A fitted model's guesses for real and hypothetical materials (not first-principles results)

Formula & Space group & Functional & ρλ product along the best axis [×10⁻¹⁶ Ω m²] \\
\hline
orthorhombic GaSi3Ti2 & C2221 & ML-DFT-r2SCAN & 13.7 \\